Output of a DFT surrogate (not simulated directly)

Compound & Space group & System & Theory & E_vac − E_VBM [eV] \\
\hline
sodium thallium bromide NaTlBr4 & P212121 & (100) facet & ML-r2SCAN+rVV10 & 7.3 \\